crystal; symmetry; functional; E_vac − E_F [eV]
MgNb3C3(100) slab; I4132, No. 214; ML-r²SCAN; 3.86